Machine-learning estimates, not calculations

Fm-3m LaS(100) on Imm2 SrSi6N8(100) | estimated r2SCAN+rVV10 (remark: this method failed a lab check: work of separation) | work of separation: 1.79 J/m²
cubic SnTe (110)/rhombohedral Ca2PI (10-14) stack | estimated r2SCAN+rVV10 | work of separation: 0.59 J/m²